Task: estimate the ML-r2SCAN+rVV10 result for B4Te3 (Pnnm) (at 300 K).
Answer: median speed (heat carriers) 2.6 km/s